Predictions of a model fitted to DFT for known or invented materials

[an ML model of a dielectric-dependent hybrid + spin-orbit coupling] Ca0.5Pb0.5HfO3/SrTiO3 heterostructure, coherently strained to (001)-oriented YInO3 (remark: this method failed a lab check): barrier height for electrons going from Ca0.5Pb0.5HfO3 to SrTiO3 = -1.74 eV
[an ML model of a dielectric-dependent hybrid + spin-orbit coupling] Y0.5Bi0.5LuO3/LaScO3 heterostructure, coherently strained to (001)-oriented BaSnO3 (remark: this method failed a lab check): barrier height for electrons going from Y0.5Bi0.5LuO3 to LaScO3 = 0.88 eV
[an ML model of a dielectric-dependent hybrid + spin-orbit coupling] SrHf0.75Ge0.25O3/BaSnO3 on SrTiO3(001) (remark: this method failed a lab check): barrier height for electrons going from SrHf0.75Ge0.25O3 to BaSnO3 = -3.21 eV
[an ML model of a dielectric-dependent hybrid + spin-orbit coupling] β-Al1.25Ga0.75O3/β-Al1.25In0.25Ga0.5O3 heterostructure, coherently strained to (010)-oriented β-Al1.25Ga0.75O3 (remark: this method failed a lab check): barrier height for electrons going from β-Al1.25Ga0.75O3 to β-Al1.25In0.25Ga0.5O3 = -0.68 eV